## PS2Sc4Se (space group P2/m, no. 10)
ML-DFT-r2SCAN results
ħω_p,min: 3.61 eV

## Zr2TiPt (space group P4/mmm)
ML-DFT-r2SCAN results
ħω_p,min: 2.92 eV

## Mn5Pd (space group Cmmm, no. 65)
ML-DFT-r2SCAN results
ħω_p,min: 3.03 eV

## Ir2NiRu (space group Pmmm, no. 47)
ML-DFT-r2SCAN results
ħω_p,min: 5.45 eV

## LaFe4CuGa2 (space group R-3m)
ML-DFT-r2SCAN results
ħω_p,min: 2.43 eV

## Al2MgRh4Y (space group P4/mmm, no. 123)
ML-DFT-r2SCAN results
ħω_p,min: 3.86 eV

## Ca3Pd2As4 (space group C2/m)
ML-DFT-r2SCAN results
ħω_p,min: 1.64 eV

## SeTeTi (space group P3m1, no. 156)
ML-r2SCAN+rVV10 results
ħω_p,min: 0.70 eV